TcIn₂YAs₈O₁₈ in Pm by ML-r²SCAN => frequency of the uppermost LO branch as q → 0 842 cm⁻¹
AuLa₃S₆ in P1̄ by ML-r²SCAN => frequency of the uppermost LO branch as q → 0 350 cm⁻¹
K4Ag2TeO6 in P21/c by ML-r²SCAN => frequency of the uppermost LO branch as q → 0 639 cm⁻¹
KFe₃S₂O₁₄H₆ in P1 by ML-r2SCAN+U => frequency of the uppermost LO branch as q → 0 3733 cm⁻¹